Approximate values: calculated results with some random noise added.

Note that the approximate PBE0 transition level above valence band (0/-2) for a Mg$_{\mathrm{Zn}}$-V$_{\mathrm{In}}$ pair in monoclinic InGaZnO$_{4}$ (P2/m, modeled as an ordered alloy) (remark: the host may rearrange around Mg_Zn–v_In(0); Mg_Zn–v_In(-2) can rearrange into a lower defect; Mg_Zn–v_In can rearrange into a lower defect) is 1.2 eV.
Checked the approximate r²SCAN transition level above valence band (+1/0) for the Ti$_{\mathrm{Zr}}$ defect in monoclinic ZrO$_{2}$ (P2$_{1}$/c) and got -0.10 eV.
For an Al$_{\mathrm{Zr}}$-Sc$_{\mathrm{Hf}}$ pair in monoclinic ordered Hf$_{0.5}$Zr$_{0.5}$O$_{2}$ (Pc, modeled as an ordered alloy) (remark: Al_Zr–Sc_Hf(+2) can rearrange into a lower defect; the host may rearrange around Al_Zr–Sc_Hf(+2); the host may rearrange around Al_Zr–Sc_Hf(0); Al_Zr–Sc_Hf can rearrange into a lower defect), approximate PBE0 gives the transition level above valence band (+2/0) as 1.20 eV.
Approximate HSE puts the transition level above valence band (0/-1) for a B$_{\mathrm{Mg}}$-Sc$_{\mathrm{Mg}}$ pair in periclase (MgO) at 5.44 eV.
Next is an Y$_{\mathrm{Zr}}$-V$_{\mathrm{O}}$ pair in monoclinic ZrO$_{2}$ (P2$_{1}$/c), where approximate HSE puts the transition level above valence band (0/-1) at about 4.7 eV.
The short answer is that the approximate HSE transition level above valence band (0/-1) for Y on Ca's site next to a vacancy of F in CaF2 (Fm-3m) is about 9.20 eV.
According to approximate HSE, the transition level above valence band (+4/+2) for the C$_{\mathrm{O}}$ defect in bixbyite In$_{2}$O$_{3}$ (Ia-3) (remark: the host may rearrange around C_O(+4)) equals about 2.16 eV.
At the approximate PBE0 level, the transition level above valence band (-1/-2) for a P$_{\mathrm{Si}}$-Ti$_{\mathrm{Hf}}$ pair in hafnon (HfSiO$_{4}$) is about 6.35 eV.
This section concerns the V$_{\mathrm{O}}$ defect in rhombohedral LaAlO$_{3}$ (R-3c), whose transition level above valence band (+2/+1) in approximate r²SCAN is 3.11 eV.
With the approximate HSE functional, the transition level above valence band (+1/0) for a Mg$_{\mathrm{Ti}}$-Y$_{\mathrm{Ti}}$ pair in anatase TiO$_{2}$ (remark: the host may rearrange around Mg_Ti–Y_Ti(+1); a lower state of Mg_Ti–Y_Ti(+1) may be missing; the host may rearrange around Mg_Ti–Y_Ti(0)) works out to 0.7 eV.
What does approximate HSE give for the transition level above valence band (+2/+1) of a F$_{\mathrm{i}}$-F$_{\mathrm{i}}$ pair in hexagonal GaN (remark: the host may rearrange around F_i–F_i(+2); a lower state of F_i–F_i(+2) may be missing; the host may rearrange around F_i–F_i(+1))? about 1.96 eV.
Our approximate HSE estimate of the transition level above valence band (+1/0) for Ca on Al's site next to Cl on O's site in alpha-Al2O3 (R-3c) is 0.91 eV.
For a system consisting of S on C's site next to Si on C's site in C (Fd-3m), the approximate r²SCAN transition level above valence band (0/-1) is 4.16 eV.
The transition level above valence band (+1/-2) obtained with approximate PBE0 for a F$_{\mathrm{O}}$-V$_{\mathrm{Y}}$ pair in bixbyite Y$_{2}$O$_{3}$ (remark: the host may rearrange around F_O–v_Y(+1)) is about 2.09 eV.
